Values estimated by a neural network for real and hypothetical materials

Calculations on Al₂(SeO₃)₃ (space group P6₃/m) with ML-DFT-HSE06 yield an electronic permittivity of 2.95.
With ML-DFT-r2SCAN, we obtain for Mg9Be3Te8Se4 (space group P-1) an electronic permittivity of 5.28.
With ML-DFT-HSE06, we obtain for K₂SrCd₄Ge₃O₁₂ (space group R3) an electronic permittivity of 3.08.
Calculations on BaPbTe₄ (space group P4/nbm) with ML-DFT-HSE06 yield an electronic permittivity of 10.9.